Properties predicted by machine learning (not simulated directly).

We ran ML-r2SCAN+rVV10 with HSE06 band edges on cubic Ar (100) on rhombohedral LaAlO₃ (011̄2) and found that its valence offset (film less substrate) is -5.5 eV. We ran ML-r2SCAN, without spin-orbit coupling, over all directions on Na₄O₅Po (space group P1̄) and found that its mean electron effective mass is 0.6 electron masses. When Al12Cd7Hg5Te9S15 (space group I-4) is calculated with ML-r2SCANh, the static dielectric constant is 11. When a film of Pd₂As on ZnTe (110) is calculated with ML-r2SCAN, the interface energy is 0.7 J/m². When a film of cubic NaCl (100) on cubic InSb (110) is calculated with ML-r2SCAN+rVV10 (remark: this method failed a lab check), the work of separation is 0.2 J/m². We ran ML-r2SCAN+rVV10 on CuIn₅Se₈ (space group P4̄2m) and found that its formation energy is -0.6 eV per atom. We ran ML-r2SCAN on Si₂₂.₁Mg₁₈.₈O₅₁.₄N₇.₇ glass (remark: a learned potential made the glass) and found that its formation energy is -2.7 eV/atom. We ran ML-r2SCAN+rVV10 on Ga-Si-Bi-Al-O glass (cation ratio Ga:Si:Bi:Al = 40:33:17:10) (remark: a learned potential made the glass) and found that its Young's modulus is 74 GPa. We ran ML-r2SCAN+rVV10 on a neutral vacant chlorine site (VCl) in Cl₆InK₂Rb (space group R3) (at the Cl-rich extreme) and found that its formation energy is 3.4 eV. We ran ML-r2SCAN on the (102) surface of CaPrAg4 (space group Immm) and found that its work function is 3.2 eV. We ran ML-r2SCAN on glassy platinum-germanium-phosphorus (71 at.% Pt, 6 at.% Ge and 23 at.% P) (remark: a learned potential made the glass) and found that its density is 13.9 g/cm³. We ran ML-r2SCAN with HSE06 band edges on YAg on Ge(111) (remark: this method failed a lab check) and found that its electron barrier is 0.3 eV.